None of the values below was calculated or measured; each is a machine-learned estimate of what the named method would yield. Some random noise has been added.

Checked the ML-predicted r2SCAN relaxed film-substrate work of separation for the Rh(111)/delafossite-type PdCoO2(01-12) boundary decorated with Zr at 0.58 monolayer coverage (remark: not checked against measurements) and got 2.7 J/m².
System: a defect pair in fluorite CaF2 with a single H interstitial next to the Pt interstitial; functional: ML-predicted HSE06; binding energy (cost of moving the two defects far apart, all species neutral): 1.87 eV.
The entry for one C atom in place of a host Si atom at the SiGe(001) face beneath a layer of Hf5Ge3 (remark: an idealized interface) records the ML-predicted r2SCAN interfacial segregation energy (energy at the preferred interface site, taking the semiconductor interior as zero) as -2.0 eV.
If ML-predicted HSE06 is used for a pair of adjacent defects in fluorite CeO2 comprising Sb at a site normally held by O and Ga substituting for Ce, the resulting pairing energy (isolated neutral defects minus neutral pair, positive if bound) is about 3.86 eV.
The ML-predicted HSE06 prediction for the defect-pair binding energy of one Ni atom in an interstitial position with one Ge atom in place of a host W atom as its nearest neighbour in bulk 2H-WSe2 (remark: all defects neutral) is about 1.6 eV.
The ML-predicted HSE06 functional places the neutral-pair binding energy (positive when the pair is more stable than its separate neutral parts) for the Na-on-Si substitution in the first coordination shell of the Ge monovacancy in SiGe, ordered as zinc blende (the real alloy is random) at 2.5 eV.
When Ta occupying one Si site and Co at an interstitial site in adjacent positions in the SiGe, ordered as zinc blende (the real alloy is random) lattice is treated with ML-predicted HSE06, the binding energy (drop in energy from two distant neutral defects to one neutral pair) is about 1.6 eV.
Checked the ML-predicted HSE06 defect binding energy (pair and separate parts all uncharged, positive means bound) for anatase TiO2 with P at a site normally held by Ti sitting right next to the B interstitial and got 1.4 eV.
What does ML-predicted HSE06 give for the total binding energy (energy released on assembling the neutral cluster from isolated neutral defects) of a cluster of one N and two Sn substituted next to a vacancy in germanium? 2.6 eV.
The table lists the ML-predicted r2SCAN segregation energy (best interface site versus semiconductor bulk, negative values favour pile-up) for an interface between Yb and SiGe(001) containing As at a site normally held by Si (remark: an idealized interface) as -2.45 eV.
Based on ML-predicted r2SCAN+rVV10, the film-substrate work of separation (including relaxation, with the impurity remaining on the surface where it is more stable) for NiAl(110) on rock salt-type TaN(110) with 7.3e14 O atoms per square centimetre trapped beneath the film (remark: this method has passed no lab check, and failed one on pairs that react) is estimated at 0.7 J/m2.
The ML-predicted r2SCAN data give the segregation energy (energy change on moving the dopant from inside the semiconductor to its most stable interface site) for Zr5Si3 on Si(111) with substitutional Ga on the Si site at the interface (remark: an idealized interface) as about -1.3 eV.
